Estimates from a network trained on simulations for known or invented materials (not first-principles results)

When Cs₃Ca₂WO₆ (space group C2/m) (at a temperature of 300 K) is calculated with ML-r2SCAN+U, the Wigner coherence term as a percentage of total κ_L is 8.3.
When the Ga₀.₃₇₅In₀.₆₂₅As–Zn₀.₆₈₇₅Cd₀.₃₁₂₅Se₀.₅₆₂₅Te₀.₄₃₇₅ heterointerface, (001) orientation, at the in-plane lattice constant of GaAs is calculated with ML-HSE06+SOC, the estimated E_g(In₀.₆₂₅Ga₀.₃₇₅As) is 0.58 eV.